- PuTe [P4/mmm]: ML-PBEsol + spin-orbit coupling electrical resistivity at 300 K 70 micro-ohm cm
- Pt4CuZnAl2 [R-3m]: ML-DFT (r2SCAN) shear modulus of elasticity 42.7 GPa
- Rh5Ir4Pt [P4/mmm]: ML-DFT (r2SCAN) E_form -0.01 eV/atom
- amorphous Ga0.12Ge0.14Si0.26S0.48: ML-r2SCAN+D3 (remark: a learned potential made the glass) estimated band gap excluding tail states 1.81 eV
- amorphous Si47N44Sc9 oxynitride with 50% N: ML-r2SCAN+rVV10 (remark: a learned potential made the glass) Young's modulus (Y) 157 GPa
- Sc4Mg3Co2 [P2/m], neutral vacancy on the Co sublattice (V_{Co}), Co-rich: ML-DFT (r2SCAN) energy of formation 0.85 eV
- CrSiSO8 [P-1]: ML-hybrid DFT (HSE06) estimated band gap 3.62 eV
- amorphous SiAlSrOxNy (Si:Al:Sr = 62:35:3, O:N = 80:20): an ML model of a learned potential mass density ρm 2.67 g/cm3
- Sr5Al2As [I4/mcm]: ML-DFT (r2SCAN) estimated band gap 0.00 eV
- Ta4CoSi [P4/mbm]: ML-DFT (r2SCAN) bulk modulus B 231 GPa
- Sn(100)/PtCoO2(11−20) interface: ML-r2SCAN+rVV10 (remark: this method failed a lab check) work of separation 1.75 J m⁻²
- two-layer TiTeO3(H2O): ML-r2SCAN+rVV10 (remark: this method failed a lab check) work of separation 0.476 J m⁻²